K2SiO2(NH2)2 in P21/c
functional: ML-HSE06
predicted electronic band gap: 5.32 eV

Nb4VRu5 in P4/mmm, (100) surface plane
functional: ML-r2SCAN
surface energy γ: 2.57 J m-2

VRh on GaAs(110)
functional: ML-r2SCAN with HSE06 band edges
remark: this method failed a lab check
electron Schottky barrier: 0.58 eV

Li8ScSn2PRh2O18 in C2
functional: ML-r2SCAN
remark: without LO-TO splitting
maximum zone-center phonon frequency (no LO-TO splitting): 856 cm⁻¹

MgHg(WO4)2 in C2/m
functional: ML-r2SCAN
heat of formation: -2.15 eV/atom

La3Pt2 in R-3m
functional: ML-r2SCAN+rVV10
plasma energy ħω_p: 3.31 eV

Ge with an a-La2O3 overlayer
functional: ML-r2SCAN with hybrid band edges
remark: a learned potential made the glass; this method failed a lab check
electron injection barrier: 2.72 eV

MoRe7As15Te in Pm, (101) surface plane
functional: ML-RPBE
RPBE adsorption energy of OH: -0.25 eV

BaCrP2O7 in P-1, (011) surface, from the bulk band edges
functional: ML-r2SCAN
ionisation energy: 3.90 eV

WC on Si(100), with S segregated at the interface
functional: ML-r2SCAN with HSE06 band edges
remark: this method failed a lab check
electron Schottky barrier: 0.39 eV

PdMo in Fd-3m, (100) surface
functional: ML-r2SCAN
surface energy γ: 2.28 J m-2

Np5BiTe5 in C2/m
functional: ML-r2SCAN+rVV10
plasma energy ħω_p: 1.43 eV

Ni3Ge on BP(001)
functional: ML-r2SCAN
specific interface energy γ_i: 1.16 J m-2

Zr4NbAl3 in I4/mcm
functional: ML-r2SCAN
B_0: 116 GPa

RbCaAs in P4/nmm, (001) surface plane
functional: ML-r2SCAN+rVV10
ionisation energy: 2.33 eV

ZnLuBS4 in I-4, (102) surface plane
functional: ML-r2SCAN
surface energy γ: 0.46 J m-2

Pm-3m TmTl(100) on Pnma Sr2Ge(001)
functional: ML-r2SCAN+rVV10
remark: this method failed a lab check
work of separation W_sep: 1.40 J m-2

Nd2YLu3Sc2O12 in P4/mmm
functional: ML-r2SCAN
ion-clamped dielectric constant: 4.25

AuIn2(111)–1L-ZrSe3 interface
functional: ML-r2SCAN+rVV10 with HSE06 band edges
remark: this method failed a lab check
electron Schottky barrier: 0.35 eV

amorphous SiO2/HfO2 with an oxide layer of Zr
functional: ML-r2SCAN
remark: a learned potential made the glass; this method failed a lab check; the HfO2 is largely crystalline
threshold-voltage change (ΔV_TH): -0.091 V

MnFe2Ir in Amm2, (001) surface plane
functional: ML-r2SCAN
workfunction: 4.48 eV

Si–Al–Y–O–N glass (31.1 at.% Si, 4.5 at.% Al, 1.9 at.% Y, 43.7 at.% O and 18.7 at.% N)
functional: ML-r2SCAN
remark: a learned potential made the glass
formation energy E_f: -2.32 eV/atom

CdCa3Te4 in P63/mmc
functional: ML-HSE06
predicted electronic band gap: 1.83 eV

CaNi2N2 in I4/mcm
functional: ML-r2SCAN
B_0: 129 GPa